Q: What does ML-DFT (r2SCAN) give for Hf₃RhCu₂ intermetallic [Cmmm]?
A: The modulus of rigidity (G) is 43.7 GPa.

Q: What does ML-r2SCAN+U give for Ba2CrAmO6 [Fm-3m]?
A: The modulus of rigidity (G) is 79 GPa.

Task: estimate the ML-DFT (r2SCAN) result for Y₁₄Ga₃S₈O₂ [P2/m].
Answer: modulus of rigidity (G) 54 GPa

Q: What does ML-DFT (r2SCAN) give for Li3TaSe2S2 [Fmm2]?
A: The modulus of rigidity (G) is 11.5 GPa.